Estimated by a model fitted to DFT

## alpha-quartz SiO2 in P3221, H_i-K_i pair
surrogate HSE06 results
charge-conserving binding energy for H_i(-1) + K_i(+1) → H_i–K_i(0): 1.84 eV

## 4H-SiC, B_Si-Mg_Si complex
ML-predicted HSE06 results
complex binding energy, B_Si(-1) + Mg_Si(0) → B_Si–Mg_Si(-1): 0.49 eV

## theta-Al2O3, P_Al-S_O complex
ML-HSE06 results
defect-pair binding energy for P_Al(+2) + S_O(+2) → P_Al–S_O(+4): -1.46 eV

## wurtzite GaN in P63mc, Mn-on-Ga substitution immediately neighbouring the W_Ga substitutional defect
ML-HSE06 results
energy released by the reaction Mn_Ga(-1) + W_Ga(+1) → Mn_Ga–W_Ga(0): 0.74 eV

## diamond-cubic Ge in Fd-3m, F at a site normally held by Ge in the first coordination shell of Cl occupying one Ge site
ML-estimated HSE06 results
binding energy for all-neutral constituents: 2.78 eV

## β-Ga2O3, Ca_Ga-Mg_Ga pair
surrogate HSE06 results
binding energy at E_F = mid-gap: -0.47 eV

## diamond, complex of a single F interstitial and the Cu_i defect at nearest-neighbour separation
surrogate HSE06 results
binding energy (positive if they attract) (Cu_i(0) + F_i(-1) → Cu_i–F_i(-1)): 0.62 eV

## β-Si3N4, nearest-neighbor pair of a Fe atom at an interstitial site and a Ga_Si substitution
surrogate HSE06 results
binding energy for Ga_Si(-1) + Fe_i(+1) → Ga_Si–Fe_i(0): 0.87 eV

## m-HfO2, N_O-V_O pair
surrogate HSE06 results
pair binding energy (N_O(-1) + v_O(0) → N_O–v_O(-1)): 0.08 eV

## tetragonal GeO2, Be_Ge-F_i pair
estimated HSE06 results
complex binding energy for total charge -3: -0.55 eV

## diamond cubic Si in Fd-3m, complex of oxygen at an interstitial site and vanadium at an interstitial site
ML-predicted hybrid DFT (HSE06) results
binding energy of the complex (O_i[0] + vanadium_i[0] ⇌ (O_i–vanadium_i)[0], > 0 is attractive): 0.66 eV

## monoclinic ZrO2, Sn substituting for Zr in the first coordination shell of Sn at a site normally held by Zr
surrogate HSE06 results
charge-conserving binding energy for Sn_Zr(0) + Sn_Zr(0) → Sn_Zr–Sn_Zr(0): 0.12 eV

## sinoite (Si2N2O), Li_i defect as a nearest neighbour of one P atom in place of a host Si atom
ML-estimated HSE06 results
binding energy (positive if they attract) (P_Si(-1) + Li_i(-1) → P_Si–Li_i(-2)): 1.91 eV

## zinc-blende InP, complex of a boron atom occupying an indium site and a Cr_i interstitial
ML-estimated HSE06 results
defect-pair binding energy for B_In(0) + Cr_i(+1) → B_In–Cr_i(+1): 0.3 eV

## ZnTe in F-43m, Co interstitial as a nearest neighbour of Na on the Zn sublattice
estimated HSE06 results
binding energy with the Fermi level at the conduction band's bottom: 0.25 eV

## zinc-blende SiGe, Sb on Si's site next to interstitial N, an ordered alloy
ML-HSE06 results
stabilization energy of the pair in Sb_Si(+1) + N_i(0) → Sb_Si–N_i(+1): 0.12 eV

## wurtzite AlN, Y at a site normally held by Al next to a single S atom replacing N
ML-predicted HSE06 results
charge-neutral pair binding energy: 0.17 eV

## HfZrO4 in Pc, vacant Zr site immediately neighbouring one Te atom in place of a host O atom, an ordered alloy
surrogate HSE06 results
binding energy (positive if they attract) (between neutral defects): 6.47 eV

## InGaZnO4 in P2/m, extra Na atom between lattice sites directly beside Sn substituting for Ga, an ordered alloy
ML-predicted HSE06 results
binding energy (positive if they attract) (Fermi level at the conduction band's bottom): -0.34 eV

## wurtzite BeO in P63mc, O vacancy in the first coordination shell of Ta at a site normally held by Be
surrogate HSE06 results
defect-pair binding energy for Ta_Be(0) + v_O(0) → Ta_Be–v_O(0): 3.47 eV

## wurtzite ZnO, hafnium substituting for zinc next to a V_O vacancy
estimated HSE06 results
binding energy, neutral complex from neutral partners: -0.36 eV

## zinc-blende CdTe, nearest-neighbor pair of La substituting for Cd and an Ag atom occupying a Cd site
estimated HSE06 results
complex binding energy for total charge 0: 0.31 eV

## CuAu-type InGaAs2, 1NN complex of a single Be interstitial with the Ni_i defect, an ordered alloy
ML-HSE06 results
Fermi-level-dependent binding energy at the valence band's top: -0.06 eV

## A-type La2O3, single F interstitial next to one C atom in place of a host O atom
surrogate HSE06 results
binding energy (positive if they attract) (Fermi level at mid-gap): 1.69 eV

## bixbyite In2O3 in Ia-3, Cu_In substitution next to a Cr_i interstitial
estimated HSE06 results
binding energy, neutral complex from neutral partners: 4.42 eV